Values estimated by a neural network for materials that may not exist:

| formula | symmetry | system | functional | result |
|---|---|---|---|---|
| HfTi3C4 | Cmmm | (201) surface | ML-BEEF-vdW, on RPBE's structures | H adsorption energy (BEEF-vdW) -0.55 eV |
| Cu2Te2Se | P-1 | (1-12) surface | an ML model of the study of adsorption in HSE06+D4 (starting from r2SCAN's structures) | N adsorption energy (HSE06+D4) 1.98 eV |
| Sr2Ga3Sn | Imm2 | (010) surface | ML-RPBE | ΔE_H (RPBE) -0.21 eV |
| Ni3BiN (001) surface | P4/nmm | - | ML-r2SCAN | energy of hydrogen adsorption with the regularized-restored SCAN (r²SCAN) functional 0.01 eV |
| Sc3YC4 (201) surface | Cmmm | - | ML-RPBE | ΔE_O (RPBE) -2.27 eV |
| Hf5O4 | I4/m | (110) surface | ML-RPBE | OH adsorption energy (RPBE) -1.64 eV |
| PtAu | C2/m | (100) surface | ML-r2SCAN | adsorption energy of OH calculated with the r²SCAN functional 0.96 eV |
| Lu2AgZn3 (02-21) surface | R-3m | - | ML-r2SCAN | adsorption energy of CO calculated with the r²SCAN functional -1.96 eV |